Surrogate-model predictions

When substitutional B on the Hf sublattice beside B at a Hf site in HfO2 (Pca21) is calculated with estimated HSE06, the binding energy associated with B_Hf(-1) + B_Hf(-1) → B_Hf–B_Hf(-2) is 0.55 eV.
We ran estimated HSE06 on substitutional Sn on the C sublattice next to a Cu interstitial in 4H-SiC and found that its binding energy (positive if they attract) (Sn_C(0) + Cu_i(-1) → Sn_C–Cu_i(-1)) is 0.37 eV.